K0.5Ag0.5NbO3/K0.5Na0.5NbO3 on Sr0.5Pb0.5Zr0.25Sn0.75O3(001)
functional: an ML model of a dielectric-dependent hybrid + spin-orbit coupling
remark: this method failed a lab check
hole barrier from the first layer into the second: 0.1 eV

BiScO3/Ba0.5Pb0.5ZrO3 heterojunction on KTa0.25Nb0.75O3(001)
functional: an ML model of a dielectric-dependent hybrid + spin-orbit coupling
remark: this method failed a lab check
hole barrier from the first layer into the second: 0.2 eV